Please note that all values here are machine-learned estimates of the indicated method's results, not actual calculations or measurements. Some random noise has been added.

With exchange and correlation described by ML-r2SCAN, the segregation energy (energy change on moving the dopant from inside the semiconductor to its most stable interface site) for the TiAl/SiGe(110) heterointerface hosting one Ta atom in an interstitial position (remark: an idealized interface) is -1.77 eV.
The ML-r2SCAN result for the segregation energy of S occupying one Ge site sitting between the Zr2Si (relaxed from COD 2310931) film and the Ge(111) surface (remark: an idealized interface) is about -3.4 eV.
For interstitial Pd placed at the PtGe2-on-Si(001) interface (remark: an idealized interface), the best-site segregation energy at the ML-r2SCAN level of theory is about -1.6 eV.
Here the interfacial segregation energy for the As-on-Si substitution at the interface of amorphous La2O3 on Si(001) (remark: an idealized interface; a learned potential made the glass) is given by ML-r2SCAN as -0.29 eV.
For O at an interstitial site at the boundary between Si(111) and a film of YGa (remark: an idealized interface), we find the ML-r2SCAN dopant segregation energy to be -1.9 eV.
In the ML-r2SCAN description of a single Sc interstitial at an interface site in the Os/Si(110) stack (remark: an idealized interface), the energy of segregation (dopant at the optimal interface site minus dopant in the semiconductor) is about -3.21 eV.
Checked the ML-r2SCAN solute segregation energy (energy with the dopant at its preferred interface site less that with it in the semiconductor) for an extra Zr atom between lattice sites at the Si(110) face beneath a layer of Be (remark: an idealized interface) and got -3.0 eV.
In the case of an extra vanadium atom between lattice sites at an interface site in the ScZn/Si(001) stack (remark: an idealized interface), the bulk-to-interface transfer energy (dopant energy at the best interface site minus that in the semiconductor) from ML-r2SCAN is -3.00 eV.
The dopant segregation energy (positive if the dopant prefers the semiconductor interior to every interface site) that ML-r2SCAN assigns to Al substituting for Si at the interface of Si(001) with an overlayer of LaSn3 (remark: an idealized interface) is -0.97 eV.
The ML-r2SCAN value of the energy of segregation (dopant at the optimal interface site minus dopant in the semiconductor) for the Sb (arsenic type)/Si(111) heterointerface hosting an interstitial Ni atom (remark: an idealized interface) is -0.5 eV.
The ML-r2SCAN functional places the bulk-to-interface segregation energy for an extra Au atom between lattice sites at the plane of contact between W2B (relaxed from COD 1511333) and Ge(110) (remark: an idealized interface) at about -2.57 eV.
The short answer is that the ML-r2SCAN dopant segregation energy (positive if the dopant prefers the semiconductor interior to every interface site) for the In-on-Ge substitution where La2Ni3 meets Ge(110) (remark: an idealized interface) is -0.8 eV.
Based on ML-r2SCAN, the dopant segregation energy (positive if the dopant prefers the semiconductor interior to every interface site) for Ni3Ge on Si(111) with Na at an interstitial site at the interface (remark: an idealized interface) is estimated at -1.01 eV.
With ML-r2SCAN, the bulk-to-interface segregation energy for substitutional Ga at the boundary between Si(001) and a film of NbS (remark: an idealized interface) is -1.8 eV.
The ML-r2SCAN prediction for the best-site segregation energy (interface minus semiconductor interior) of P substituting for Si located at the Si(001)/Er5Si3 boundary (remark: an idealized interface) is -1.5 eV.
Our ML-r2SCAN estimate of the minimum segregation energy (interface minus semiconductor interior, at the most favourable site) for the S-on-Si substitution at the interface that Si(001) forms with WNi4 (remark: an idealized interface) is about -2.0 eV.
When Al at an interstitial site at an interface site in the Nb3Ga/Si(111) stack (remark: an idealized interface) is treated with ML-r2SCAN, the dopant segregation energy (best interface site relative to the semiconductor interior, negative if the interface is preferred) is -3.0 eV.
